However they are worded, all statements below give machine-learned estimates of the named method's results, not calculations or measurements. Some random noise has been added.

Q: What is the ML-r2SCAN interfacial work of separation (both surfaces relaxed, impurity retained by the one that binds it more strongly) for an interface holding 3/4 ML of H between Sc(0001) and TaN-ended ε-Fe2N-type Ta2N(11-21) (remark: not checked against measurements)? A: 2.9 J/m2.
[ML-r2SCAN] The interfacial work of separation (both surfaces relaxed, impurity retained by the one that binds it more strongly) for Au(001) on Fe2P-type Pd2Si(11-21) with 11.3 atoms of N per square nanometre where the two meet (remark: not checked against measurements) is 0.00 J/m².
Modelling the interface between Cu(111) and N-ended tungsten carbide-type TaN(10-12) containing C impurities at 1.2e15 cm⁻² (remark: not checked against measurements) with ML-r2SCAN, one finds that the interfacial work of separation is about 2.03 J/m2.
For a film of Ga(010) on WSi-ended W5Si3-type W5Si3(110) with B at an areal density of 9.0 nm^-2 at the interface (remark: this method has passed no lab check, and failed one on pairs that react), the separation energy per unit area (after relaxation, impurity kept on the side that minimizes the energy) expected from ML-r2SCAN+rVV10 is about 2.3 J/m².
This section concerns the Na(110)/Sc2O3(110) (bixbyite structure) interface with 3.7e14 Cl atoms per square centimetre (remark: not checked against measurements), whose separation energy per unit area (after relaxation, impurity kept on the side that minimizes the energy) in ML-r2SCAN is about 1.0 J/m2.
With the ML-r2SCAN functional, the work of separation after relaxation for a film of Pt(001) on delafossite-type PtCoO2(01-12) with 11.6 O atoms per square nanometre at the interface (remark: not checked against measurements) works out to 1.6 J/m².
The predicted work of adhesion (energy per area to part the interface into relaxed surfaces, leaving the impurity where the energy is lower) for an interface holding N at a dose of 1.2e15 cm^-2 between Au(111) and WB(112) (α-MoB structure) (remark: not checked against measurements), using ML-r2SCAN, is 0.24 J/m².
For reference, the ML-r2SCAN+rVV10 work of separation after relaxation for SiC(11-20) (4H structure) covered first with C at 0.17 monolayer coverage and then with Sn(100) (remark: this method failed its lab check) is 1.85 J/m2.
Applied to an interface holding 1.1e15 Mg atoms per square centimetre between Ag(111) and baddeleyite-type HfO2(001) (remark: this method failed a lab check: a work of adhesion's change between two substrates), ML-r2SCAN+rVV10 gives the relaxed separation work as about 1.5 J/m².
For the relaxed work of separation of the Pd(111)/PtCoO2(11-20) (delafossite structure) interface with Mg at a dose of 6.1e14 cm^-2 (remark: this method has passed no lab check, and failed one on pairs that react), ML-r2SCAN+rVV10 yields 2.9 J/m².
Evaluating the relaxed interfacial work of separation for Pd(111) on wurtzite-type ZnO(11-20) with 13.8 atoms/nm² of O trapped beneath the film (remark: not checked against measurements) with ML-r2SCAN gives 0.2 J/m2.
For the work of adhesion (energy per area to part the interface into relaxed surfaces, leaving the impurity where the energy is lower) for a film of Pd(111) on OsO2(110) (rutile structure) with 6.6e14 S atoms per square centimetre at the interface (remark: not checked against measurements), the ML-r2SCAN value is about 1.5 J/m².
For rock salt-type NbN(110) covered first with O impurities at 7.3e14 cm⁻² and then with Cr(110) (remark: not checked against measurements), the ML-r2SCAN relaxed work of separation is about 2.1 J/m².
